a-Fe–Hf–P (68 at.% Fe, 17 at.% Hf and 15 at.% P) | ML-r2SCAN (remark: a learned potential made the glass) | formation energy per atom -0.20 eV/atom